Values estimated by a neural network for materials that may not exist (not simulated directly).

We ran ML-r2SCAN meta-GGA on Cu1 Mg2 O6 Te1 (I4/m) and found that its vib. free energy (1000 K) is -186 meV atom⁻¹.

When Cu4Ge11Te13 (Cm) is calculated with ML-r2SCAN meta-GGA, the vib. free energy (1000 K) is -503 meV atom⁻¹.

When Nb1 Rb3 S4 (Pnma) is calculated with ML-r²SCAN+rVV10, the vib. free energy (1000 K) is -461 meV atom⁻¹.

When Ca1 O12 Tl2 V4 (P4/nbm) is calculated with ML-r2SCAN meta-GGA, the vib. free energy (1000 K) is -270 meV atom⁻¹.

We ran ML-r2SCAN meta-GGA on Gd2 Hf2 O5 S2 (I4/mmm) and found that its vib. free energy (1000 K) is -280 meV atom⁻¹.

We ran ML-r2SCAN meta-GGA on SrPr2PtO5 (P4/mbm) and found that its vib. free energy (1000 K) is -305 meV atom⁻¹.

We ran ML-r2SCAN meta-GGA on Fe2 Ge1 Y1 (Fm-3m) and found that its vib. free energy (1000 K) is -418 meV atom⁻¹.

When SrSn (Cmcm) is calculated with ML-r2SCAN meta-GGA, the vib. free energy (1000 K) is -526 meV atom⁻¹.

When Ba1 O11 Se2 W2 (Cmc21) is calculated with ML-r2SCAN meta-GGA, the vib. free energy (1000 K) is -244 meV atom⁻¹.

We ran ML-r2SCAN meta-GGA on Ge8 Li7 N7 O13 Sb3 (P1) and found that its vib. free energy (1000 K) is -191 meV atom⁻¹.

When Cu1 La1 S3 (C2/m) is calculated with ML-r²SCAN+rVV10, the vib. free energy (1000 K) is -377 meV atom⁻¹.

We ran ML-r²SCAN+rVV10 on Bi1 N1 Nd2 (P4/nmm) and found that its vib. free energy (1000 K) is -425 meV atom⁻¹.

When As4 Ge1 Ni3 P3 (P21/c) is calculated with ML-r2SCAN meta-GGA, the vib. free energy (1000 K) is -318 meV atom⁻¹.

When Al3 Sc4 (P6/mmm) is calculated with ML-r2SCAN meta-GGA, the vib. free energy (1000 K) is -329 meV atom⁻¹.

When CuMg31O32 (P4/mmm) is calculated with ML-r²SCAN+U, the vib. free energy (1000 K) is -156 meV atom⁻¹.

When ordered Cs0.75Rb0.25Au (P-3m1) is calculated with ML-r2SCAN meta-GGA, the vib. free energy (1000 K) is -648 meV atom⁻¹.